Estimates from a network trained on simulations.

Calculations on Fe10Te5Se5Cl6F4 in P21/m with ML-r2SCAN+rVV10 yield a hole mass of 1.53 m_e.

Calculations on Li5Ca2Co2F14 in Pc with ML-r2SCAN+U yield a hole mass of 40 m_e.